Surrogate-model predictions

Crystal	Functional	Remark	Work of separation [J/m2]
B1 potassium fluoride (100) on top of half-Heusler ZrCoBi(100)	estimated r²SCAN+rVV10	-	0.51
trigonal tantalum hemicarbide (0001) on top of β-BiF3(101)	estimated r²SCAN+rVV10	this method failed a lab check: work of separation	2.19
rhombohedral manganese titanate (0001) on top of cubic barium fluoride (111)	estimated r²SCAN+rVV10	-	0.79
cubic MgPd(100) on top of cubic Ni3Ge(100)	estimated r²SCAN+rVV10	-	3.49
tetragonal AlInAs2(112) [zincblende (110)] on top of γ-Mg2GeO4(110)	estimated r²SCAN+rVV10	-	1.86
aluminum(111) on a graphite-structured carbon(0001) substrate	estimated r²SCAN+rVV10	this method failed its lab check	0.22
tetragonal strontium tungstate (001) on top of olivine-type beryllium aluminate (101)	estimated r²SCAN+rVV10	-	1.52
trigonal CaCd2P2(0001) on top of cubic manganese(II) oxide (100)	estimated r²SCAN+rVV10	-	0.83